Estimates, from a fitted model

ML-estimated volume per atom [Å³]:
VGeAu₂: 15.96
In₇NaSe₁₁: 27.7
Ru₄Cu₃CsO₁₂ (#204): 10.95
Hf3Cd3NaBr20: 31.0
LuBSb₂O₈: 11.80
SrH₄Pd₃BrO₂ (#14): 13.65
NiV₃: 13.01
GaH5C5Cl3O: 14.92